{"formula": "LaGeZnIn", "sg": "No. 216", "xc": "ML-r2SCAN", "B_0 [GPa]": 60}